Machine-learning estimates (not first-principles results).

ML-r²SCAN run on MnCoNiSn [F-43m] finished: ω_p = 6.0 eV
ML-r²SCAN run on CaAg2CuCl6 [P3] finished: estimated band gap = 0.4 eV
ML-r²SCAN run on BaMn2Al6O12 [P6_3/m], neutral O vacancy, O-rich finished: formation enthalpy = 6.5 eV
ML-r²SCAN run on LaY14Zr (110) surface [P4/mmm] finished: work function = 3.1 eV